Ba24H30N8O6S2 in P-1, #2
functional: ML-r2SCAN+rVV10 shifted to the HSE06 gap
birefringence at 589 nm: 0.046